Note: every value here is a machine-learned estimate of the named method's result; none was calculated or measured. Some random noise has been added.

The ML-HSE06 value of the defect-pair binding energy (all species neutral, positive for attraction) for one Cu atom in an interstitial position as a nearest neighbour of Ta on the Ge sublattice in SiGe, ordered as zinc blende (the real alloy is random) is 1.1 eV.
With exchange and correlation described by ML-HSE06, the total binding energy (energy released on assembling the neutral cluster from isolated neutral defects) for a cluster of two Al and one N substituted next to a vacancy in Si is about 4.68 eV.
Question: For a single Mn interstitial at the boundary between Si(111) and a film of Er5Si3 (remark: an idealized interface), what is the bulk-to-interface transfer energy (dopant energy at the best interface site minus that in the semiconductor) in ML-r2SCAN? Answer: -2.0 eV.
Checked the ML-HSE06 attachment energy (one extra neutral interstitial joining a neutral cluster, positive if bound) for Ge containing Ta at an interstitial site attached to the vacancy-centred In4V cluster and got 1.8 eV.
Note on the Sn-on-W substitution directly beside an interstitial Au atom in WSe2 (P63/mmc): neutral-pair binding energy with ML-HSE06 is 0.6 eV.
